hexagonal Y3Mg3FePd2 (#189) was studied in ML-DFT (r2SCAN) (remark: probably metallic, and in good metals electrons carry most of the heat), where its minimum lattice thermal conductivity equals 0.63 W/(m K). Within ML-DFT (r2SCAN), La3Fe7Ti2 (R-3m) (remark: probably metallic, and in good metals electrons carry most of the heat) is found to have a minimum lattice thermal conductivity of 0.72 W/(m K). Within ML-DFT (r2SCAN), monoclinic Ca2Rh2Sn (#15) (remark: probably metallic, and in good metals electrons carry most of the heat) is found to have a minimum lattice thermal conductivity of 0.63 W/(m K). Nb3MoFe2 (Fmm2) was studied in ML-DFT (r2SCAN) (remark: probably metallic, and in good metals electrons carry most of the heat), where its minimum lattice thermal conductivity equals 1.0 W/(m K). monoclinic Mn7Zn2RuC3 (#15) was studied in ML-DFT (r2SCAN) (remark: probably metallic, and in good metals electrons carry most of the heat), where its minimum lattice thermal conductivity equals 1.4 W/(m K). rhombohedral BaCaScMnBi (#160) was studied in ML-r2SCAN+rVV10 (remark: probably metallic, and in good metals electrons carry most of the heat), where its minimum lattice thermal conductivity equals 0.39 W/(m K). orthorhombic Sr(CdO)2(AsO4)2 (#43) was studied in ML-r2SCAN+U, where its minimum lattice thermal conductivity equals 0.83 W/(m K). triclinic C8H18Si2O12Se2V2 (#2) was studied in ML-r2SCAN+U+rVV10, where its minimum lattice thermal conductivity equals 0.9 W/(m K). Within ML-DFT (r2SCAN), Ag2Al2Se3S (C2) is found to have a minimum lattice thermal conductivity of 0.54 W/(m K). orthorhombic TaWNi6 (#25) was studied in ML-DFT (r2SCAN) (remark: probably metallic, and in good metals electrons carry most of the heat), where its minimum lattice thermal conductivity equals 1.2 W/(m K). Within ML-DFT (r2SCAN), cubic CsTaN2 (#227) is found to have a minimum lattice thermal conductivity of 0.68 W/(m K). rhombohedral RhPd3ZnIn3 (#166) was studied in ML-DFT (r2SCAN) (remark: probably metallic, and in good metals electrons carry most of the heat), where its minimum lattice thermal conductivity equals 0.66 W/(m K). triclinic C22H24CaN4O4 (#2) was studied in ML-r2SCAN+rVV10, where its minimum lattice thermal conductivity equals 1.0 W/(m K). Within ML-r2SCAN+U, TlCrF3 (C2/m) is found to have a minimum lattice thermal conductivity of 0.53 W/(m K). Sm3Zn4Sn4 (Immm) was studied in ML-DFT (r2SCAN) (remark: probably metallic, and in good metals electrons carry most of the heat), where its minimum lattice thermal conductivity equals 0.59 W/(m K). Within ML-DFT (r2SCAN), orthorhombic HgFe2 (#63) (remark: probably metallic, and in good metals electrons carry most of the heat) is found to have a minimum lattice thermal conductivity of 0.59 W/(m K). Within ML-DFT (r2SCAN), trigonal LaCaPt2Sn2 (#164) (remark: probably metallic, and in good metals electrons carry most of the heat) is found to have a minimum lattice thermal conductivity of 0.49 W/(m K). Within ML-r2SCAN+rVV10, monoclinic Ba3SrPt (#9) (remark: probably metallic, and in good metals electrons carry most of the heat) is found to have a minimum lattice thermal conductivity of 0.20 W/(m K). Within ML-DFT (r2SCAN), monoclinic PtInSi2 (#14) (remark: probably metallic, and in good metals electrons carry most of the heat) is found to have a minimum lattice thermal conductivity of 0.74 W/(m K). Within ML-DFT (r2SCAN), monoclinic RhCu2 (#8) (remark: probably metallic, and in good metals electrons carry most of the heat) is found to have a minimum lattice thermal conductivity of 1.1 W/(m K). orthorhombic Sc4Be2CdAg2Se10 (#38) was studied in ML-DFT (r2SCAN), where its minimum lattice thermal conductivity equals 0.62 W/(m K). tetragonal Na3GaIn4O9 (#131) was studied in ML-DFT (r2SCAN), where its minimum lattice thermal conductivity equals 1.2 W/(m K). Within ML-DFT (r2SCAN), tetragonal CeNi3 (#123) (remark: probably metallic, and in good metals electrons carry most of the heat) is found to have a minimum lattice thermal conductivity of 0.9 W/(m K). BaCuScSe3 (P21/m) was studied in ML-DFT (r2SCAN), where its minimum lattice thermal conductivity equals 0.57 W/(m K). Within ML-DFT (r2SCAN), orthorhombic SrTmAu2 (#38) (remark: probably metallic, and in good metals electrons carry most of the heat) is found to have a minimum lattice thermal conductivity of 0.38 W/(m K). Within ML-DFT (r2SCAN), tetragonal CeMn6Al2Si5 (#115) (remark: probably metallic, and in good metals electrons carry most of the heat) is found to have a minimum lattice thermal conductivity of 1.3 W/(m K). monoclinic Ta3Nb4VSe16 (#8) was studied in ML-DFT (r2SCAN) (remark: probably metallic, and in good metals electrons carry most of the heat), where its minimum lattice thermal conductivity equals 0.51 W/(m K). Within ML-DFT (r2SCAN), hexagonal Hf2InFe4Si2Ir3 (#189) (remark: probably metallic, and in good metals electrons carry most of the heat) is found to have a minimum lattice thermal conductivity of 0.9 W/(m K). Within ML-DFT (r2SCAN), trigonal Sc2CuNi4Pt (#164) (remark: probably metallic, and in good metals electrons carry most of the heat) is found to have a minimum lattice thermal conductivity of 1.1 W/(m K). Within ML-DFT (r2SCAN), monoclinic La6Co7Pd6PtAu2 (#12) (remark: probably metallic, and in good metals electrons carry most of the heat) is found to have a minimum lattice thermal conductivity of 0.58 W/(m K). Within ML-DFT (r2SCAN), BaCaTi2O6 (Cmcm) is found to have a minimum lattice thermal conductivity of 1.7 W/(m K). Within ML-r2SCAN+U, triclinic MgF2 (#1) is found to have a minimum lattice thermal conductivity of 1.5 W/(m K).